Estimated by a model fitted to DFT

compound	symmetry	system	theory	remark	result
α-Al2O3	R-3c	substitutional C on the Al site as a nearest neighbour of Sn at a site normally held by Al	ML-estimated HSE06	shallow levels aren't counted	-3/-4 charge-state transition energy above the VBM 6.58 eV
4H-SiC	P63mc	Ba_C substitution paired with a N_i interstitial	ML-predicted HSE06	-	binding energy at E_F = mid-gap 1.51 eV
baddeleyite (ZrO2)	-	complex of arsenic at an oxygen site and fluorine on the oxygen site	ML-predicted HSE06	-	neutral-state association energy 3.18 eV
silicon	-	S_Si-Na_i pair	ML-predicted HSE06	-	binding energy (positive if they attract) (Fermi level at the valence band's top) -0.68 eV
monoclinic HfO2	-	single O interstitial and the Al-on-Hf substitution side by side	ML-estimated HSE06	shallow levels aren't counted	charge transition level (+1/0) below the conduction band minimum 4.31 eV
AlN	P63mc	+4 state of Hf_i, wurtzite	ML-estimated r2SCAN	-	migration barrier 1.94 eV
β-Si3N4	-	Ge_Si-Na_Si complex	estimated HSE06	shallow levels aren't counted	-2/-3 transition level relative to the CBM (downward) 3.18 eV
α-GaN	-	Co_i-Li_i pair	estimated HSE06	-	binding energy of the pair in charge state +2 -0.27 eV
InGaZnO4	P2/m	vacancy of Ga next to interstitial O, an ordered alloy	ML-predicted HSE06	-	binding energy, neutral complex from neutral partners 1.54 eV